Surrogate-model predictions

With ML-HSE06 + SOC, we obtain for the Al0.125Ga0.875As0.75Sb0.25–Al0.125Ga0.875As0.5625Sb0.4375 heterointerface, pseudomorphic on GaAs(001) (remark: this method failed a lab check) a valence band lineup (first layer measured from the second layer) of -0.2 eV.
Calculations on the Zn0.625Cd0.375Se–Zn0.5625Cd0.1875Mg0.25Se heterointerface, pseudomorphic on GaAs(001) with ML-HSE06 + SOC (remark: this method failed a lab check) yield a valence band lineup (first layer measured from the second layer) of 0.2 eV.
With ML-HSE06 + SOC, we obtain for In0.5Ga0.5As0.25P0.75/AlAs on Al0.6875Ga0.3125P(001) (remark: this method failed a lab check) a valence band lineup (first layer measured from the second layer) of 0.3 eV.
With ML-HSE06 + SOC, we obtain for MgTe/MgSe0.25Te0.75 on CdTe(110) (remark: this method failed a lab check) a valence band lineup (first layer measured from the second layer) of 0.0 eV.
With ML-HSE06 + SOC, we obtain for the In0.25Al0.75N–Al0.5625Ga0.4375N heterointerface, pseudomorphic on GaN(0001) (remark: this method failed a lab check) a valence band lineup (first layer measured from the second layer) of 0.2 eV.
With ML-HSE06 + SOC, we obtain for the In0.25Ga0.75As0.1875Sb0.8125–In0.25Al0.75As0.625Sb0.375 heterointerface, pseudomorphic on InAs(001) (remark: this method failed a lab check) a valence band lineup (first layer measured from the second layer) of 0.5 eV.
With ML-HSE06 + SOC, we obtain for the GaAs0.5P0.5–GaAs0.125P0.5Sb0.375 heterointerface, pseudomorphic on Ge(110) (remark: this method failed a lab check) a valence band lineup (first layer measured from the second layer) of -0.5 eV.
Calculations on the In0.875Ga0.125As–Al0.625Ga0.375Sb heterointerface, pseudomorphic on Al0.5Ga0.5As(001) with ML-HSE06 + SOC (remark: this method failed a lab check) yield a valence band lineup (first layer measured from the second layer) of -0.6 eV.
With ML-HSE06 + SOC, we obtain for the Al0.4375Ga0.5625N–In0.125Al0.875N heterointerface, pseudomorphic on Mg0.1875Zn0.8125O(0001) (remark: this method failed a lab check) a valence band lineup (first layer measured from the second layer) of 0.2 eV.
Calculations on In0.5Ga0.5As0.625P0.375/In0.375Al0.625As0.75P0.25 on InP(001) with ML-HSE06 + SOC (remark: this method failed a lab check) yield a valence band lineup (first layer measured from the second layer) of 0.2 eV.
Calculations on Al0.875Ga0.125As0.75P0.25/Si on Ge(001) with ML-HSE06 + SOC (remark: this method failed a lab check) yield a valence band lineup (first layer measured from the second layer) of -0.5 eV.
Calculations on the In0.9375Ga0.0625As–Al0.6875Ga0.3125As0.5625P0.4375 heterointerface, pseudomorphic on GaAs0.5Sb0.5(001) with ML-HSE06 + SOC (remark: this method failed a lab check) yield a valence band lineup (first layer measured from the second layer) of 0.4 eV.
With ML-HSE06 + SOC, we obtain for Al0.625Ga0.375Sb/In0.8125Al0.1875As0.8125Sb0.1875 on GaSb(001) (remark: this method failed a lab check) a valence band lineup (first layer measured from the second layer) of 0.3 eV.
Calculations on InAs0.125P0.875/In0.1875Al0.8125As0.625Sb0.375 on GaSb(110) with ML-HSE06 + SOC (remark: this method failed a lab check) yield a valence band lineup (first layer measured from the second layer) of -0.3 eV.
With ML-HSE06 + SOC, we obtain for the Al0.75Ga0.25As0.25Sb0.75–In0.1875Al0.8125As heterointerface, pseudomorphic on GaAs(001) (remark: this method failed a lab check) a valence band lineup (first layer measured from the second layer) of 1.0 eV.
Calculations on Hg0.1875Cd0.6875Mg0.125Se/GaSb on In0.875Ga0.125Sb(001) with ML-HSE06 + SOC (remark: this method failed a lab check) yield a valence band lineup (first layer measured from the second layer) of -1.2 eV.
Calculations on the Al0.03125Sn0.96875–Si0.3125Ge0.6875 heterointerface, pseudomorphic on Si(110) with ML-HSE06 + SOC (remark: this method failed a lab check) yield a valence band lineup (first layer measured from the second layer) of 0.8 eV.
With ML-HSE06 + SOC, we obtain for the In0.625Ga0.375As0.25P0.75–Al0.4375Ga0.5625As heterointerface, pseudomorphic on In0.5Ga0.5As(001) (remark: this method failed a lab check) a valence band lineup (first layer measured from the second layer) of -0.1 eV.
With ML-HSE06 + SOC, we obtain for the ZnS0.625Te0.375–Hg0.0625Mg0.9375S heterointerface, pseudomorphic on GaAs(001) (remark: this method failed a lab check) a valence band lineup (first layer measured from the second layer) of 1.8 eV.
Calculations on the In0.625Ga0.375As–In0.4375Al0.4375Ga0.125As heterointerface, pseudomorphic on GaSb(001) with ML-HSE06 + SOC (remark: this method failed a lab check) yield a valence band lineup (first layer measured from the second layer) of 0.2 eV.
With ML-HSE06 + SOC, we obtain for Hg0.5Cd0.5Te/In0.875Al0.125Sb on CdTe(001) (remark: this method failed a lab check) a valence band lineup (first layer measured from the second layer) of -0.3 eV.
With ML-HSE06 + SOC, we obtain for MgSe/Hg0.5625Mg0.4375S on Zn0.6875Cd0.3125Se(110) (remark: this method failed a lab check) a valence band lineup (first layer measured from the second layer) of -0.3 eV.
With ML-HSE06 + SOC, we obtain for In0.375Al0.625As/Zn0.625Mg0.375Se on Al0.8125Ga0.1875As(110) (remark: this method failed a lab check) a valence band lineup (first layer measured from the second layer) of 1.1 eV.
Calculations on AlAs0.875P0.125/In0.125Al0.3125Ga0.5625As on In0.375Al0.625As(001) with ML-HSE06 + SOC (remark: this method failed a lab check) yield a valence band lineup (first layer measured from the second layer) of -0.4 eV.
Calculations on the CdS0.5625Se0.4375–In0.6875Ga0.3125As0.5625P0.4375 heterointerface, pseudomorphic on GaAs(001) with ML-HSE06 + SOC (remark: this method failed a lab check) yield a valence band lineup (first layer measured from the second layer) of -0.9 eV.
Calculations on ZnS0.0625Se0.9375/Ge on Zn0.25Cd0.75S(001) with ML-HSE06 + SOC (remark: this method failed a lab check) yield a valence band lineup (first layer measured from the second layer) of -1.5 eV.
With ML-HSE06 + SOC, we obtain for the InP–Si0.75Ge0.25 heterointerface, pseudomorphic on Ge(110) (remark: this method failed a lab check) a valence band lineup (first layer measured from the second layer) of -0.2 eV.
With ML-HSE06 + SOC, we obtain for the Hg0.6875Zn0.1875Cd0.125Te–Zn0.1875Mg0.8125Se0.25Te0.75 heterointerface, pseudomorphic on CdTe(110) (remark: this method failed a lab check) a valence band lineup (first layer measured from the second layer) of 0.9 eV.
Calculations on the AlAs0.8125P0.1875–In0.625Al0.375As0.8125P0.1875 heterointerface, pseudomorphic on InP(110) with ML-HSE06 + SOC (remark: this method failed a lab check) yield a valence band lineup (first layer measured from the second layer) of -0.2 eV.
Calculations on the Si0.71875Ge0.28125–Si0.40625Ge0.59375 heterointerface, pseudomorphic on GaAs(110) with ML-HSE06 + SOC (remark: this method failed a lab check) yield a valence band lineup (first layer measured from the second layer) of -0.2 eV.
With ML-HSE06 + SOC, we obtain for the In0.5Ga0.5As–In0.4375Al0.5625As0.5Sb0.5 heterointerface, pseudomorphic on GaSb(001) (remark: this method failed a lab check) a valence band lineup (first layer measured from the second layer) of 0.1 eV.
Calculations on GaAs/Al0.125Ga0.875P on GaAs0.9375Sb0.0625(001) with ML-HSE06 + SOC (remark: this method failed a lab check) yield a valence band lineup (first layer measured from the second layer) of 0.3 eV.